{"compound": "NiTa2O6", "space_group": "P4/mmm", "system": "at 300 K", "method": "ML-r2SCAN meta-GGA", "lattice thermal conductivity (c) [W/(m K)]": 6.8}
{"compound": "Li5Zr2F13", "space_group": "C2/m", "method": "ML-HSE06 hybrid DFT", "birefringence": 0.025}
{"compound": "BiGa7Sb24S48", "space_group": "#8", "method": "ML-HSE06+D3", "net magnetic moment [μB/atom]": 0.000}
{"compound": "Ca4Gd3Al15", "space_group": "#139", "method": "ML-r2SCAN meta-GGA", "reflectance (650 nm) [%]": 57.9}
{"compound": "Cr2TiO8", "space_group": "#15", "method": "ML-r2SCAN+rVV10 shifted to the HSE06 gap", "onset of direct absorption at 10 per μm [eV]": 3.77}
{"compound": "NaS2", "space_group": "#61", "method": "ML-r2SCAN and HSE06", "ionic permittivity": 2.75}
{"compound": "Sr2Ni4SiP3", "space_group": "P4mm", "method": "ML-r2SCAN meta-GGA", "remark": "probably metallic, and in good metals electrons carry most of the heat", "minimum lattice thermal conductivity [W/(m K)]": 0.97}
{"compound": "SrCaAs2P2S8", "space_group": "#14", "method": "ML-r2SCAN+rVV10 shifted to the HSE06 gap", "birefringence at long wavelengths": 0.129}